Compound  Symmetry  Functional  Effective mass of electrons [m0]
Ba6BiI3P2  C2/m, no. 12  ML-r2SCAN+rVV10  0.5
MnAlIn3Te6Se3  R3  ML-r2SCAN+rVV10  1.4
Al2ClFeO8Pb4  I4_1/acd, no. 142  ML-r2SCAN+U  4
CoMnS7Y3  P6_3, no. 173  ML-DFT-r2SCAN  6
BaHgIn4Sb4Te2  P6_3, no. 173  ML-r2SCAN+rVV10  0.09
barium tungstate  Cmc2_1, no. 36  ML-DFT-r2SCAN  1.5
Mg4MoN8Nb2  Fdd2, no. 43  ML-DFT-r2SCAN  0.8
Mg2Se2SnTe2  I-4, no. 82  ML-r2SCAN+rVV10  0.4
Cd6O13WZn4  P2_1, no. 4  ML-r2SCAN, without spin-orbit coupling, over all directions  0.25
BaErGaMgO5  C2, no. 5  ML-r2SCAN+U  0.5
Ba2BiO5Pr  Cmc2_1, no. 36  ML-DFT-r2SCAN  0.8
Fe8Se3Sr6Te11  P1, no. 1  ML-r2SCAN+rVV10  7
C2H8N6NiS2  P-1, no. 2  ML-r2SCAN+rVV10  7
SrAg2ZnF6  P21/c  ML-DFT-r2SCAN  0.5
Li3Al2Ga4Au3O12  P212121  ML-DFT-r2SCAN  0.6
F12Rh2Sr  P-1, no. 2  ML-r2SCAN+rVV10  29
FLiMg2N3Ta  Amm2, no. 38  ML-DFT-r2SCAN  0.4
Tl3NaI5  P-62c  ML-r2SCAN+rVV10  1.2
B11H19NO  P2_1, no. 4  ML-r2SCAN+rVV10  6
CaO4SrZn2  Cmmm, no. 65  ML-DFT-r2SCAN  0.3
CuScSrTe3  P1, no. 1  ML-r2SCAN+rVV10  0.6
BaMn2O6Sr  P6_3/mmc, no. 194  ML-r2SCAN+U  3
SrSb2F10  Cc  ML-r2SCAN+rVV10  1.6
C2H8Cl3BiN  P2_1/c, no. 14  ML-r2SCAN+rVV10  1.3
AlB2Cs3Hg3Se9  P1, no. 1  ML-r2SCAN+rVV10  0.4
Ba2O15S3Sn4  P-42_1c, no. 114  ML-DFT-r2SCAN  2.2
Ga2Sb4Se4Te5  I-43m, no. 217  ML-r2SCAN+rVV10  0.4
Ba2N4Os  P2_1/m, no. 11  ML-r2SCAN, without spin-orbit coupling, over all directions  1.3
C5H5BrN2  P2_1/c, no. 14  ML-r2SCAN+rVV10  5
C20H32K2N6O6P2  P-1, no. 2  ML-r2SCAN+rVV10  8
CeLa2Rb2S6  C2/m, no. 12  ML-r2SCAN+rVV10  43
Ag24AuP7Te32  P1  ML-r2SCAN+rVV10  0.7